Approximate values: calculated results with some random noise added.

The approximate r²SCAN+rVV10 with HSE06 band edges prediction for the E_c(Ba4As2O) - E_c(Si2CN4) of I4/mmm Ba4As2O(001) on Aea2 Si2CN4(100) is about -1.64 eV.
Using approximate r²SCAN+rVV10 with HSE06 band edges, we find that the E_c(BaNiF6) - E_c(C) for the rhombohedral BaNiF6 (10-10)/cubic C (100) interface is about -3.7 eV.
For the monoclinic V2O5 (001)/rhombohedral CrGeTe3 (0001) interface, the approximate r²SCAN+rVV10 with HSE06 band edges E_c(V2O5) - E_c(CrGeTe3) is -0.72 eV.
Note that the approximate r²SCAN+rVV10 with HSE06 band edges E_c(NaScO2) - E_c(SrCu2O2) for the rhombohedral NaScO2 (0001)/tetragonal SrCu2O2 (100) interface is 0.8 eV.
Density functional theory with approximate r²SCAN+rVV10 with HSE06 band edges puts the E_c(Si3N4) - E_c(Cd2GeAs4) for the hexagonal Si3N4 (0001)/orthorhombic Cd2GeAs4 (100) interface at 4.07 eV.
Density functional theory with approximate r²SCAN+rVV10 with HSE06 band edges puts the E_c(ZrCoBi) - E_c(GaSb) for the half-Heusler ZrCoBi (110)/cubic GaSb (110) interface at about 0.75 eV.
The approximate r²SCAN+rVV10 with HSE06 band edges value of the E_c(SrMg2As2) - E_c(MoS2) for the trigonal SrMg2As2 (0001)/rhombohedral MoS2 (0001) interface is about 1.6 eV.
Approximate r²SCAN+rVV10 with HSE06 band edges predicts the E_c(SrBi2Ta2O9) - E_c(GaAs) for Cmc21 SrBi2Ta2O9(100) on F-43m GaAs(100) to be about -0.18 eV.
Applied to the orthorhombic FeSe2 (001)/foordite SnNb2O6 (100) interface, approximate r²SCAN+rVV10 with HSE06 band edges gives the E_c(FeSe2) - E_c(SnNb2O6) as about 0.21 eV.
Within approximate r²SCAN+rVV10 with HSE06 band edges, the E_c(Zn2SnO4) - E_c(CaPtO3) for the orthorhombic Zn2SnO4 (001) [spinel (100)]/post-perovskite CaPtO3 (011) interface comes to -0.95 eV.
Note that the approximate r²SCAN+rVV10 with HSE06 band edges E_c(YOF) - E_c(P) for the rhombohedral YOF (0001)/orthorhombic P (010) interface is about 3.42 eV.
The approximate r²SCAN+rVV10 with HSE06 band edges functional places the E_c(SrTiO3) - E_c(ScAuSn) for the cubic SrTiO3 (110)/cubic ScAuSn (110) interface at 0.03 eV.
When the monoclinic ZrSe3 (001)/α-CdP2 (100) interface is treated with approximate r²SCAN+rVV10 with HSE06 band edges, the E_c(ZrSe3) - E_c(CdP2) is about -0.88 eV.
The approximate r²SCAN+rVV10 with HSE06 band edges data give the E_c(CaSb2O6) - E_c(ScVO4) for the trigonal CaSb2O6 (11-20)/tetragonal ScVO4 (110) interface as about 0.9 eV.
